Neither calculated nor measured, every value below is a machine-learned model's estimate of what the named method would find. Some random noise has been added.

Method: estimated r2SCAN+rVV10; property: separation energy per unit area (after relaxation, impurity kept on the side that minimizes the energy); structure: Ti-ended Ti2AlC(0001) (211 MAX structure) coated with Ag(111), with Cl at an areal density of 7.8 nm^-2 at the boundary (remark: this method has passed no lab check, and failed one on pairs that react); value: 0.36 J/m².
This section concerns a defect pair in LaAlO3 with the Pt_i defect next to a single Sc atom replacing Al, whose binding energy (cost of moving the two defects far apart, all species neutral) in estimated HSE06 is 1.1 eV.
According to estimated r2SCAN, the segregation energy per dopant atom for an interstitial Au atom at the plane of contact between W2B and Ge(110) (remark: an idealized interface) equals about -3.15 eV.
With estimated r2SCAN, the interface segregation energy (referenced to the dopant inside the semiconductor, negative if the best interface site attracts it) for B at an interstitial site at the Sc/SiGe(001) interface (remark: an idealized interface) is about -3.5 eV.
In the case of the dopant-decorated vacancy InS2V in Ge (Fd-3m), the total binding energy (neutral cluster relative to all its separate neutral parts, positive if bound) from estimated HSE06 is about 5.7 eV.
For the work of separation (relaxed, with the impurity staying on whichever surface gives the lower energy) for the Au(001)/rhenium diboride-type ReB2(10-10) stack with 6.2 O atoms per square nanometre between the layers (remark: not checked against measurements), the estimated r2SCAN value is about 1.1 J/m2.
When a complex of a single Cd atom replacing Si and the W_i defect at nearest-neighbour separation in Si (remark: all defects neutral) is treated with estimated HSE06, the defect-pair binding energy is 2.07 eV.
In estimated HSE06, the binding energy (cost of moving the two defects far apart, all species neutral) associated with H substituting for C immediately neighbouring Ti substituting for Si in 3C-SiC is about 1.2 eV.
According to estimated r2SCAN+rVV10, the relaxed work of adhesion for the W(110)/C-ended ζ-Fe2N-type W2C(110) interface with H at an areal density of 3.1 nm^-2 (remark: this method has passed no lab check, and failed one on pairs that react) equals 3.8 J/m2.
Method: estimated HSE06; property: neutral complex binding energy; structure: Sb substituting for O directly beside Te occupying one O site in rutile SnO2; value: about 0.5 eV.
Based on estimated HSE06, the defect-pair binding energy for substitutional Se on the O site next to the Au interstitial in rock-salt MgO (remark: all defects neutral) is estimated at 0.4 eV.
Estimated incremental binding energy (separate cluster and interstitial minus the combined complex, all neutral) for interstitial Au trapped by a cluster of three Zn substituted next to a vacancy in Ge (estimated HSE06): about 3.6 eV.
Next is a single P atom replacing Si at the junction of Er (hcp) and SiGe(001) (remark: an idealized interface), where estimated r2SCAN puts the solute segregation energy (energy with the dopant at its preferred interface site less that with it in the semiconductor) at about -2.58 eV.
For AlN with one Pd atom in place of a host Al atom sitting right next to the Fe interstitial, the binding energy (energy released when two neutral defects form a neutral pair) expected from estimated HSE06 is 2.69 eV.
Checked the estimated r2SCAN energy of segregation (dopant at the optimal interface site minus dopant in the semiconductor) for an interstitial B atom at the Mo (bcc)/Si(110) interface (remark: an idealized interface) and got -3.26 eV.
In estimated r2SCAN, the segregation energy per dopant atom associated with Be at a site normally held by Si placed at the TaGe2-on-Si(001) interface (remark: an idealized interface) is about -1.7 eV.
Here the relaxed work of separation (cost per unit area of detaching the film, with the impurity on the more favourable face) for the Ca(111)/B-ended CuAl2-type W2B(001) interface with H at a coverage of 1 ML (remark: this method has passed no lab check, and failed one on pairs that react) is given by estimated r2SCAN+rVV10 as 1.9 J/m2.
